GaAs/In0.3125Ga0.6875As0.3125P0.6875 on AlP(110) by ML-HSE06 with spin–orbit coupling (remark: this method failed a lab check) -> valence band offset Ev(GaAs) − Ev(In0.3125Ga0.6875As0.3125P0.6875) 0.29 eV